A fitted model's guesses for materials that may not exist (not simulated directly):

CdZnTe2(110) covered by YCu5
functional: ML-r²SCAN
interface energy: 0.16 J/m²

Au3Cu on Ga2AsP(110)
functional: ML-r²SCAN
interface energy: 0.69 J/m²

AlN(000-1) covered by TiB
functional: ML-r²SCAN
interface energy: 2.21 J/m²

Si(001) covered by HfOs
functional: ML-r²SCAN
interface energy: 1.07 J/m²